# Machine-learning estimates for known or invented materials (not simulated directly)

We ran ML-r2SCAN on O6 Te1 Ti1 Zn1 (space group P-31c, #163) and found that its average phonon frequency ⟨ω⟩ is 389 1/cm.
We ran ML-r2SCAN on Ag3 Sc1 Se3 (space group R-3, #148) and found that its elastic constant C13 is 39 GPa.
When Li1 Mn1 Se2 (space group P-3m1, #164) is calculated with ML-r2SCAN, the hydrostatic bulk modulus is 49 GPa.
When ordered Hf1.5Ti0.5Ga (space group Fmm2, #42) is calculated with ML-r2SCAN, the position of the reflectivity dip is 568 nm.
We ran ML-r2SCAN+SOC on ordered C3Rb6Cl2Br2Sn (space group P-1, #2) and found that its r²SCAN energy gap with spin-orbit interaction is 2.14 eV.
When Co3Ga (space group P4mm) is calculated with ML-r2SCAN, the D(EF) is 0.66 per eV per atom.
When Ag3 Cu8 Y1 (space group R3m, #160) is calculated with ML-r2SCAN, the minimum Drude plasma frequency over polarization directions is 3.85 eV.
We ran ML-r2SCAN on B4 Ir3 Ru2 Y2 (space group Fmmm, #69) and found that its estimated band gap in the presence of spin-orbit coupling is 0.00 eV.
When Be1 In4 S8 Zn1 (space group F-43m, #216) (at 300 K) is calculated with ML-r2SCAN, the median phonon scattering time for heat-carrying modes is 34.4 ps.
We ran ML-r2SCAN on Bi1 O8 Ru1 Sc2 (space group Cmmm, #65) and found that its vibrational free energy F_vib at T = 100 K is 66.0 meV atom⁻¹.
When Ba1 Pt2 Se4 Sn1 (space group C2, #5) is calculated with ML-r2SCAN, the calculated density is 7.74 g/cm3.
We ran ML-r2SCAN+rVV10 with HSE06 band edges on Fm-3m HoTe(100) on I-42m Cu2ZnGeSe4(001) (remark: this method failed a lab check; 4f levels left out) and found that its Schottky barrier height for holes is 0.58 eV.
When As1 Ge1 P1 Zn1 (space group I2_12_12_1, #24) is calculated with ML-r2SCAN, the isochoric specific heat capacity (298 K) is 0.370 J g⁻¹ K⁻¹.
When Al3Si5P2N13 (space group R3) is calculated with ML-r2SCAN, the elastic constant C12 is 129 GPa.
We ran ML-r2SCAN shifted to the HSE06 gap on C2 K1 O6 Ti1 (space group R-3, #148) and found that its Δn(589 nm) is 0.30.
We ran ML-r2SCAN+rVV10 on amorphous C52H48 at 1.715 g/cm³ (remark: a learned potential made the glass; the potential biases the coordination) and found that its mean coordination is 3.4.